Estimates, from a fitted model

# ML-estimated volume per atom [Å³]; ML-estimated bulk modulus K [GPa]; ML-estimated modulus of rigidity [gigapascals]; ML-estimated temperature of fusion [K]; ML-estimated Debye temperature θ_D [kelvin]
LaSc: 30.8, 38.4, 20.0, 1299, 201
K1.8Tl0.2Ag2SnSe4: 28.1, 22.1, 10.7, 924, 157
AsFKNaO$_{4}$Sn: 15.35, 47.1, 25.6, 1134, 329
Ir$_{3}$Mg$_{5}$: 17.34, 111, 43.0, 1447, 283
BrO$_{4}$Tl: 16.93, 25.9, 12.2, 598, 176
ZnGdBO4: 11.48, 141, 52, 1682, 435
Bi$_{1.84}$Ti$_{0.16}$O$_{2}$C$_{2}$: 19.54, 29.6, 14.4, 798, 179
SmIrB4: 10.68, 229, 149, 2311, 551
Pr3Ti2BrO8: 14.09, 117, 60, 1973, 407
ErSi2Ru10: 14.40, 253, 99, 2057, 365
CrF$_{7}$FeK$_{2}$: 14.22, 63, 28.5, 1163, 384
AlHo$_{2}$Ta$_{2}$: 22.1, 100, 45.6, 1708, 244
FeGe$_{3}$Sr: 19.47, 71, 40.7, 1154, 286
Ir0.85Rh0.15: 14.05, 334, 207, 2462, 416
B11H2NCl11 (P-1): 18.14, 11.2, 5.1, 456, 207
K2RhC2: 23.6, 35.6, 15.9, 1156, 248
F$_{4}$GaH$_{2}$KSe: 14.68, 24.8, 14.4, 635, 267
B$_{2}$Ba$_{3}$O$_{6}$: 15.79, 62, 15.9, 1529, 228
C$_{5}$CoO$_{5}$: 15.90, 20.0, 10.1, 691, 293
I$_{4}$Ru (Cmmm, no. 65): 35.4, 14.8, 8.3, 595, 116
Cl$_{4}$F$_{6}$H$_{12}$S$_{3}$Zr: 14.41, 10.0, 5.0, 314, 209
Fe$_{2}$O$_{9}$SiTi$_{2}$: 11.29, 156, 64, 1594, 586
Ge$_{5}$O$_{12}$Tl$_{4}$: 16.65, 43.4, 22.0, 1006, 251
Cs$_{4}$Mo$_{5}$O$_{22}$Sb$_{2}$: 17.88, 34.4, 17.8, 1126, 245